NbMoB4 in P63mc
functional: ML-r2SCAN meta-GGA
volume: 9.08 Å³/atom

Sr2Ti3N3 in Cmcm
functional: ML-r2SCAN meta-GGA
volume: 17.0 Å³/atom

VRu3Co in P21/m
functional: ML-r2SCAN meta-GGA
volume: 12.9 Å³/atom

In2GeS in I-42d
functional: ML-HSE06+D3
volume: 26.2 Å³/atom